Compound  Symmetry  Theory  Poisson coefficient
Sc5ZrRh4  P4/mmm  ML-DFT-r2SCAN  0.317
Sr2AlSbO6  P21/c  ML-DFT-r2SCAN  0.259
ordered Zr0.5Ti0.5As2  F-43m  ML-DFT-r2SCAN  0.255
BaY6ZrFeSi5  Amm2  ML-DFT-r2SCAN  0.238
YRh4Zn8  I4/mmm  ML-DFT-r2SCAN  0.320
Zr2Pt2P  P4/mbm  ML-DFT-r2SCAN  0.386
Hf2Rh6C  Fm-3m  ML-DFT-r2SCAN  0.309
BaRhBi  C2/m  ML-r2SCAN+rVV10  0.304
Mg6AgZn  I4/mmm  ML-DFT-r2SCAN  0.311
Y5P4Te  Immm  ML-r2SCAN+rVV10  0.218
Sc4Mg3Ga  P4/mmm  ML-DFT-r2SCAN  0.259
AgCuIn2  Cmcm  ML-DFT-r2SCAN  0.372